Estimated by a model fitted to DFT

| compound | space group | system | theory | result |
|---|---|---|---|---|
| β-Ga2O3 | C2/m | Sn on Ga's site next to interstitial F | ML-predicted hybrid DFT (HSE06) | complex binding energy ((Sn_{Ga}-F_{i})^{0} from Sn_{Ga}^{+} + F_{i}^{-}, isolated defects minus complex) 0.63 eV |
| 2H-moly disulfide | - | interstitial vanadium complexed with As replacing S | ML-estimated hybrid DFT (HSE06) | complex binding energy (Fermi energy at the conduction band edge, isolated defects minus complex) 0.54 eV |
| β-carborundum | - | Si vacancy defect complexed with Ge replacing Si (Vac_{Si}–Ge_{Si}) | ML-estimated hybrid DFT (HSE06) | complex binding energy ((Ge_{Si}-Vac_{Si})^{+} from Ge_{Si}^{0} + Vac_{Si}^{+}, isolated defects minus complex) -0.03 eV |
| 2H-tungsten(IV) sulfide | P63/mmc | interstitial vanadium complexed with O replacing S | ML-hybrid DFT (HSE06) | complex binding energy ((O_{S}-vanadium_{i})^{-} from O_{S}^{0} + vanadium_{i}^{-}, isolated defects minus complex) 0.18 eV |
| Si2N2O | Cmc21 | C on O's site next to Lu on Si's site | estimated hybrid DFT (HSE06) | complex binding energy ((C_{O}-Lu_{Si})^{+} from C_{O}^{+} + Lu_{Si}^{0}, isolated defects minus complex) 1.79 eV |
| zinc-blende GaSb | F-43m | Sc on Ga's site next to Se on Sb's site | ML-estimated hybrid DFT (HSE06) | complex binding energy ((Sc_{Ga}-Se_{Sb})^{+} from Sc_{Ga}^{0} + Se_{Sb}^{+}, isolated defects minus complex) 0.31 eV |
| bixbyite In2O3 | Ia-3 | Cl on O's site next to interstitial Cu | ML-hybrid DFT (HSE06) | complex binding energy (neutral defects, isolated defects minus complex) -0.21 eV |
| monoclinic ZrO2 | P21/c | Te on O's site next to W on Zr's site | ML-estimated hybrid DFT (HSE06) | complex binding energy ((Te_{O}-W_{Zr})^{2-} from Te_{O}^{-} + W_{Zr}^{-}, isolated defects minus complex) 1.2 eV |
| zinc-blende SiGe | - | interstitial H complexed with vanadium replacing Ge, ordered alloy structure | surrogate hybrid DFT (HSE06) | complex binding energy (neutral defects, isolated defects minus complex) 1.9 eV |
| cadmium(II) telluride | - | interstitial Fe complexed with Cl replacing Te (Fe_{i}–Cl_{Te}) | surrogate hybrid DFT (HSE06) | complex binding energy (Fermi energy at the conduction band edge, isolated defects minus complex) 0.24 eV |
| α-quartz silicon(IV) oxide | - | interstitial N complexed with an O vacancy defect (N_{i}–Vac_{O}) | estimated hybrid DFT (HSE06) | complex binding energy ((Vac_{O}-N_{i})^{+} from Vac_{O}^{0} + N_{i}^{+}, isolated defects minus complex) 3.95 eV |
| m-hafnium(IV) oxide | - | Si replacing Hf complexed with Li replacing Hf (Si_{Hf}–Li_{Hf}) | ML-hybrid DFT (HSE06) | complex binding energy ((Li_{Hf}-Si_{Hf})^{3-} from Li_{Hf}^{3-} + Si_{Hf}^{0}, isolated defects minus complex) 1.01 eV |